Values estimated by a neural network (not calculations)

Calculations on Mg₃Na₂Se₄ (space group P4̄3m, cubic) with ML-r2SCAN+rVV10 (remark: without LO-TO splitting) yield a maximum zone-center phonon frequency (no LO-TO splitting) of 323 cm⁻¹.

With ML-r2SCAN with HSE06 band edges, we obtain for ScZn on InGaAs2(001) (remark: this method failed a lab check) an electron Schottky barrier of -0.30 eV.

With ML-r2SCAN with HSE06 band edges, we obtain for the point defect V_S in zinc blende magnesium sulphide (remark: further charges may be stable) a (+/0) donor level above the valence band of 2.48 eV.

With an ML model of a calculation of effective masses (r2SCAN on HSE06's structure, without spin-orbit coupling), we obtain for CdNa₂O₄Pt (space group P222₁, orthorhombic) an average hole effective mass of 2.67 m_0.

With ML-r²SCAN, we obtain for BeNi in contact with amorphous HfSiO₄ (remark: a learned potential made the glass; this method failed a lab check) a metal gate effective work function of 4.19 eV.

Calculations on a-LaSiON (27 at.% La, 14.5 at.% Si, 36.2 at.% O and 22.2 at.% N) with ML-HSE (remark: a learned potential made the glass) yield an estimated band gap including tail states of 3.70 eV.

With ML-r²SCAN, we obtain for CaCu₂Hf (space group P4/mmm, tetragonal) a plasma frequency ω_p of 4.22 eV.

With ML-r2SCAN+rVV10, we obtain for AcOBr(001) on an AlF₃(101̄4) substrate, lattice match 3 (remark: this method failed a lab check) a separation work of 0.46 J/m^2.

With ML-r²SCAN, we obtain for CoMn₃ (space group P4/mmm, tetragonal) a plasma energy ħω_p (r2SCAN) of 3.69 eV.

With ML-r²SCAN, we obtain for Ho4O4Se3 (space group Amm2) a shear modulus of 41.0 GPa.

With ML-r²SCAN, we obtain for LiNd₂O₆Ta (space group P2₁/c, monoclinic) a static k value of 25.1.

Calculations on the (10-11) surface of Y3O3S (space group R-3) with an ML model of the study of adsorption in HSE06+D4 (starting from r2SCAN's structures) yield a CH₃ adsorption energy (HSE06+D4) of -0.25 eV.

With ML-r2SCAN+rVV10, we obtain for amorphous aluminum hafnium indium oxide (Hf/(Al+Hf+In) = 0.33, In/(Al+Hf+In) = 0.16) (remark: a learned potential made the glass) a formation energy of -3.17 eV atom⁻¹.

Calculations on the junction between LaAlₓSc₁₋ₓO₃ (x = 0.25) and Ba₀.₅Ca₀.₅Zr₀.₂₅Hf₀.₇₅O₃ grown on Ca₀.₅Pb₀.₅ZrO₃(001) with an ML model of a dielectric-dependent hybrid + spin-orbit coupling (remark: this method failed a lab check) yield a conduction band offset of Ba₀.₅Ca₀.₅Zr₀.₂₅Hf₀.₇₅O₃ with respect to LaAl₀.₂₅Sc₀.₇₅O₃ of -0.94 eV.

Calculations on the CuC₂Te₂Se₆F₆ bilayer with ML-r2SCAN+rVV10 (remark: this method failed a lab check) yield an interfacial work of separation of 0.263 J/m^2.

Calculations on the junction between β-Al₀.₂₅In₀.₅Ga₁.₂₅O₃ and β-Al₁.₅In₀.₂₅Ga₀.₂₅O₃ grown on β-AlGaO₃(2̄01) with an ML model of a dielectric-dependent hybrid + spin-orbit coupling (remark: this method failed a lab check) yield a conduction band offset of β-Al₁.₅In₀.₂₅Ga₀.₂₅O₃ with respect to β-Al₀.₂₅In₀.₅Ga₁.₂₅O₃ of 1.11 eV.

With ML-r²SCAN, we obtain for a neutral Fe vacancy in FeVGe (space group P4/nmm) (Fe-rich) an E_form of 0.92 eV.

With ML-r²SCAN, we obtain for Al₂CoV₂ (space group P4/mbm, tetragonal) (remark: without LO-TO splitting) a maximum zone-center phonon frequency (no LO-TO splitting) of 423 cm⁻¹.

With ML-HSE, we obtain for Hf on Ga's site in CuCd2GaSe4 (space group I-42m) (remark: further charges may be stable) a (+/0) donor level above the valence band of 1.26 eV.

With ML-r²SCAN, we obtain for Ag₉Au₆In₃La₂Rh₄ (space group Pmm2, orthorhombic) a shear modulus of 34.6 GPa.

Calculations on HfScTe₄ (space group P2/m, monoclinic) with ML-HSE yield an estimated E_g of 0.00 eV.

Calculations on Sr2PdGa3 (space group P-6m2) with ML-r²SCAN yield a plasma frequency ω_p of 4.60 eV.

With an ML model of the study of adsorption in HSE06 (starting from r2SCAN's structures), we obtain for the (010) surface of Cu8SiSe6 (space group Pmn21) an E_ads(O) from HSE06 of 1.98 eV.

Calculations on amorphous Al39Si38Zr16Ti7 oxide with ML-r2SCAN with HSE06's shift (remark: a learned potential made the glass; this method failed a lab check) yield an estimated optical band gap E_g from the Tauc plot of 4.69 eV.

Calculations on Pd(111) on MoO₃(100) with ML-r2SCAN+rVV10 with HSE06 band edges yield an electron Schottky barrier of 0.40 eV.

Calculations on C₉V₃Zr₇ (space group P6₃/m, hexagonal) with ML-r²SCAN yield a ΔH_f of -0.82 eV atom⁻¹.

Calculations on Si0.25Ge0.75/Zn0.4375Mg0.5625S0.9375Te0.0625 on Ge0.9Sn0.1(001) with ML-HSE06 + spin-orbit coupling (remark: this method failed a lab check) yield a conduction band offset of Zn₀.₄₃₇₅Mg₀.₅₆₂₅S₀.₉₃₇₅Te₀.₀₆₂₅ with respect to Si₀.₂₅Ge₀.₇₅ of 0.34 eV.

With an ML model of a dielectric-dependent hybrid + spin-orbit coupling, we obtain for KNbO3/CaZrO3 on SrZr0.5Hf0.5O3(001) (remark: this method failed a lab check) a valence band offset of KNbO₃ with respect to CaZrO₃ of 0.74 eV.

With an ML model of a dielectric-dependent hybrid + spin-orbit coupling, we obtain for SrHfO3/Ba0.5Ca0.5Zr0.25Hf0.75O3 on SrTiO3(001) (remark: this method failed a lab check) a valence band offset of SrHfO₃ with respect to Ba₀.₅Ca₀.₅Zr₀.₂₅Hf₀.₇₅O₃ of 0.02 eV.

Calculations on interstitial Se in InSiAs (space group Imm2) with an ML model of the study of a defect (r2SCAN+rVV10, against HSE06's band edges) (remark: further charges may be stable) yield a formation energy of the defect with the Fermi level at mid-gap, under growth conditions that favour it of 2.44 eV.

With ML-r2SCAN+rVV10, we obtain for Cd₇MgS₁₆ (space group R3̄, rhombohedral) a ΔH_f of -0.54 eV atom⁻¹.

Calculations on Rh(001) on HfGeO₄(001) with ML-r2SCAN+rVV10 with HSE06 band edges yield an electron Schottky barrier of 2.39 eV.